| Formula | Functional | Remark | ⟨CN⟩ |
|---|---|---|---|
| non-crystalline iron-cobalt-carbon (87 at.% Fe, 10 at.% Co and 3 at.% C) | ML-DFT (r2SCAN) | a learned potential made the glass | 12.6 |
| non-crystalline iron-zirconium-boron (86 at.% Fe, 2 at.% Zr and 12 at.% B) | ML-DFT (r2SCAN) | a learned potential made the glass | 12.4 |
| YSe₄ glass | ML-r²SCAN+rVV10 | a learned potential made the glass | 3.3 |
| non-crystalline zirconium-molybdenum-tungsten (81 at.% Zr, 10 at.% Mo and 9 at.% W) | ML-DFT (r2SCAN) | a learned potential made the glass | 12.5 |